Estimated by a model fitted to DFT

crystal & functional & remark & ideal work of separation [J/m^2] \\
\hline
oP10-CrB4(001) on top of rhombohedral B6P(10-11) & ML-r2SCAN+rVV10 & this method failed a lab check: work of separation & 3.62 \\